Approximate values from a learned model for known or invented materials.

Calculations on triclinic Zr2TlGe4PF22 in P-1 with ML-r2SCAN+rVV10 shifted to the HSE06 gap yield a direct optical absorption onset E_onset at 1 μm⁻¹ of 6.42 eV.
Calculations on monoclinic Fr2VCl6 in C2/m with ML-r2SCAN+U+rVV10 shifted to the HSE06 gap yield a direct optical absorption onset E_onset at 1 μm⁻¹ of 2.43 eV.
Calculations on monoclinic C12H9Br2AuP3S in Cc with ML-r2SCAN+rVV10 shifted to the HSE06 gap yield a direct optical absorption onset E_onset at 1 μm⁻¹ of 3.08 eV.
With ML-r2SCAN shifted to the HSE06 gap, we obtain for monoclinic Cs2PuAlS2O11 in P21/c a direct optical absorption onset E_onset at 1 μm⁻¹ of 4.83 eV.
Calculations on Pr2(Pu2O6)(PuO3)4 in P21/c with ML-r2SCAN shifted to the HSE06 gap yield a direct optical absorption onset E_onset at 1 μm⁻¹ of 2.42 eV.
With ML-r2SCAN shifted to the HSE06 gap, we obtain for orthorhombic LiTmTi2O6 in Pmn21 a direct optical absorption onset E_onset at 1 μm⁻¹ of 4.72 eV.
Calculations on tetragonal Cs3Mg2Cl7 in I4/mmm with ML-r2SCAN+rVV10 shifted to the HSE06 gap yield a direct optical absorption onset E_onset at 1 μm⁻¹ of 6.33 eV.
With ML-r2SCAN+rVV10 shifted to the HSE06 gap, we obtain for monoclinic Mn14I10Br4 in P2/m a direct optical absorption onset E_onset at 1 μm⁻¹ of 2.84 eV.
With ML-r2SCAN+rVV10 shifted to the HSE06 gap, we obtain for monoclinic CuNb3O8 in C2/m a direct optical absorption onset E_onset at 1 μm⁻¹ of 1.85 eV.
With ML-r2SCAN shifted to the HSE06 gap, we obtain for rhombohedral C(SO4)2 in R3 a direct optical absorption onset E_onset at 1 μm⁻¹ of 7.10 eV.
With ML-r2SCAN shifted to the HSE06 gap, we obtain for monoclinic NiSi3P4 in P21 a direct optical absorption onset E_onset at 1 μm⁻¹ of 1.27 eV.
Calculations on hexagonal NaNbSe2 in P63/mmc with ML-r2SCAN shifted to the HSE06 gap yield a direct optical absorption onset E_onset at 1 μm⁻¹ of 1.59 eV.
Calculations on Tl2ZrGe3O9 in P2/c with ML-r2SCAN shifted to the HSE06 gap yield a direct optical absorption onset E_onset at 1 μm⁻¹ of 4.71 eV.
Calculations on cubic Na2BaSiO4 in P213 with ML-r2SCAN shifted to the HSE06 gap yield a direct optical absorption onset E_onset at 1 μm⁻¹ of 6.12 eV.
With ML-r2SCAN+U+rVV10 shifted to the HSE06 gap, we obtain for Mn5HfO12 in C2/m a direct optical absorption onset E_onset at 1 μm⁻¹ of 3.47 eV.
Calculations on In2WO6 in P212121 with ML-r2SCAN shifted to the HSE06 gap yield a direct optical absorption onset E_onset at 1 μm⁻¹ of 4.41 eV.